This document contains no calculations or measurements, only machine-learned estimates of what each named method would give. Some random noise has been added.

This section concerns an extra Ru atom between lattice sites at the plane of contact between Gd3Si5 and SiGe(001) (remark: an idealized interface), whose segregation energy per atom (most stable interface position minus a position inside the semiconductor) in ML-r2SCAN is about -2.2 eV.
For the Mn_i defect at the interface of ZrGe on Ge(110) (remark: an idealized interface), the interfacial dopant segregation energy expected from ML-r2SCAN is -3.2 eV.
Evaluating the interfacial work of separation for polar orthorhombic hafnia-type ZrO2(210) covered first with a sheet density of 2.6e14 H atoms per cm² and then with Nb(110) (remark: this method failed a lab check: a work of adhesion's change between two substrates) with ML-r2SCAN+rVV10 gives 1.68 J/m2.
With the ML-r2SCAN+rVV10 functional, the interfacial work of separation for the Nb(110)/rutile-type SnO2(100) interface with 7.7 atoms of N per square nanometre (remark: this method failed a lab check: a work of adhesion's change between two substrates) works out to 2.4 J/m2.
[ML-r2SCAN+rVV10] The relaxed separation work (lower of the values for leaving the impurity on the film or on the substrate) for an overlayer of Rh(111) on rock salt-type VN(001) with an amount of Mg equivalent to 2/3 ML at the buried interface (remark: this method has passed no lab check, and failed one on pairs that react) is about 2.0 J/m².
For the TiAl(101)/HfO2(001) (tetragonal zirconia structure) boundary decorated with 9.2 atoms of S per square nanometre (remark: this method failed a lab check: a work of adhesion's change between two substrates), the film-substrate work of separation (including relaxation, with the impurity remaining on the surface where it is more stable) expected from ML-r2SCAN+rVV10 is 1.07 J/m2.
The ML-HSE06 prediction for the neutral-state binding energy of a single O interstitial immediately neighbouring Co occupying one Si site in SiGe, ordered as zinc blende (the real alloy is random) is about 0.73 eV.
For Ru(0001) deposited over 13.6 atoms/nm² of H on baryte-type BaSO4(100) (remark: not checked against measurements), the ML-r2SCAN relaxed work of adhesion is 0.2 J/m2.
At the ML-r2SCAN level, the relaxed adhesion energy (work per area to split the interface, minimized over which surface keeps the impurity) for a film of Cr(110) on TaN-ended ε-TaN-type TaN(11-21) with an amount of F equivalent to 0.17 ML at the interface (remark: not checked against measurements) is 2.5 J/m2.
Checked the ML-HSE06 neutral-pair binding energy (positive when the pair is more stable than its separate neutral parts) for the 1NN complex of the Mg_Ge substitutional defect with S at an interstitial site in SiGe and got about 2.1 eV.
For the interfacial work of separation (both surfaces relaxed, impurity retained by the one that binds it more strongly) of Au(111) on TiO2-ended cubic perovskite-type SrTiO3(001) with Cl at 0.17 monolayer coverage between them (remark: not checked against measurements), ML-r2SCAN yields about 0.04 J/m2.
For the Sr(111)/TaN-ended Ta2N(-12-11) (ε-Fe2N structure) junction incorporating 3.9e14 atoms/cm² of Mg (remark: this method has passed no lab check, and failed one on pairs that react), the interfacial work of separation (both surfaces relaxed, impurity retained by the one that binds it more strongly) at the ML-r2SCAN+rVV10 level of theory is 1.57 J/m².
The interface segregation energy for a single Pt interstitial at the buried interface of RhGa-covered Si(001) (remark: an idealized interface), according to ML-r2SCAN, is about -2.5 eV.
For a single Fe interstitial in the first coordination shell of interstitial Na in silicon (remark: all defects neutral), the binding energy expected from ML-HSE06 is about 1.1 eV.
The ML-r2SCAN data give the dopant segregation energy (best interface site relative to the semiconductor interior, negative if the interface is preferred) for one Nb atom in an interstitial position at the boundary between Si(001) and a film of amorphous Hf0.5Zr0.5O1.45N0.36 (remark: an idealized interface; a learned potential made the glass) as -2.0 eV.
With the ML-HSE06 functional, the pair binding energy (neutral charge states, negative if unbound) for the first-neighbour pair formed by the Cd_B substitutional defect and an empty As lattice site in zinc-blende BAs works out to about 3.74 eV.
Note on Se at a site normally held by N with As substituting for N as its nearest neighbour in β-Si3N4 (remark: all defects neutral): defect-pair binding energy with ML-HSE06 is about -0.01 eV.
The segregation energy per atom (most stable interface position minus a position inside the semiconductor) obtained with ML-r2SCAN for an extra Hf atom between lattice sites at the boundary between Si(111) and a film of Lu (remark: an idealized interface) is -3.61 eV.
